C₆H₄MoCl₆O₈Zn₂ (I4̄2m, #121) / ML-r2SCAN+rVV10 / energy separation to the next conduction band: 0.0 eV